{"compound": "amorphous Si0.9Sm0.1O1.95 on GaN", "method": "ML-r2SCAN with hybrid band edges", "remark": "a learned potential made the glass; this method failed a lab check; 4f levels left out", "electron barrier [eV]": 3.8}
{"compound": "amorphous Nb0.8Y0.2O2.3 in contact with InP", "method": "ML-r2SCAN with hybrid band edges", "remark": "a learned potential made the glass; this method failed a lab check", "electron barrier [eV]": 1.5}
{"compound": "amorphous Al0.9Sr0.1O1.9 in contact with GaN", "method": "ML-r2SCAN with hybrid band edges", "remark": "a learned potential made the glass; this method failed a lab check", "electron barrier [eV]": 2.7}
{"compound": "amorphous Si2Y2O7 in contact with Ge", "method": "ML-r2SCAN with hybrid band edges", "remark": "a learned potential made the glass; this method failed a lab check", "electron barrier [eV]": 3.4}
{"compound": "amorphous Sn0.6Ta0.4O1.89N0.21 on GaN", "method": "ML-r2SCAN with hybrid band edges", "remark": "a learned potential made the glass; this method failed a lab check", "electron barrier [eV]": 0.2}
{"compound": "amorphous B0.7Hf0.3ON0.43 in contact with Si", "method": "ML-r2SCAN with hybrid band edges", "remark": "a learned potential made the glass; this method failed a lab check", "electron barrier [eV]": 2.1}
{"compound": "amorphous GeZnO3 in contact with 1L WS2", "method": "ML-r2SCAN with hybrid band edges", "remark": "a learned potential made the glass; this method failed a lab check", "electron barrier [eV]": 0.1}
{"compound": "amorphous Mg0.8Sc0.2O0.94N0.1 in contact with GaP", "method": "ML-r2SCAN with hybrid band edges", "remark": "a learned potential made the glass; this method failed a lab check", "electron barrier [eV]": 0.9}
{"compound": "amorphous SrBaO (Sr content 90%) in contact with 1L MoS2", "method": "ML-r2SCAN with hybrid band edges", "remark": "a learned potential made the glass; this method failed a lab check", "electron barrier [eV]": 2.8}
{"compound": "amorphous Ti0.9B0.1O1.95 on monolayer WS2", "method": "ML-r2SCAN with hybrid band edges", "remark": "a learned potential made the glass; this method failed a lab check", "electron barrier [eV]": 0.0}
{"compound": "amorphous Y0.9Sc0.1O1.5 in contact with Si", "method": "ML-r2SCAN with hybrid band edges, after melting in r2SCAN", "remark": "this method failed a lab check", "electron barrier [eV]": 1.6}
{"compound": "amorphous Tm0.6Al0.4O1.09N0.27 in contact with Ge", "method": "ML-r2SCAN with hybrid band edges", "remark": "a learned potential made the glass; this method failed a lab check; 4f levels left out", "electron barrier [eV]": 2.4}
{"compound": "amorphous Ti0.9Sc0.1O1.95 on 4H-SiC", "method": "ML-r2SCAN with hybrid band edges", "remark": "a learned potential made the glass; this method failed a lab check", "electron barrier [eV]": -0.4}
{"compound": "amorphous Al0.9B0.1O1.5 on Ge", "method": "ML-r2SCAN with hybrid band edges", "remark": "a learned potential made the glass; this method failed a lab check", "electron barrier [eV]": 3.0}
{"compound": "amorphous Be0.8Ca0.2O in contact with 1L MoS2", "method": "ML-r2SCAN with hybrid band edges", "remark": "a learned potential made the glass; this method failed a lab check", "electron barrier [eV]": 3.8}
{"compound": "amorphous La2O3 in contact with AlGaAs2", "method": "ML-r2SCAN with hybrid band edges", "remark": "a learned potential made the glass; this method failed a lab check", "electron barrier [eV]": 1.3}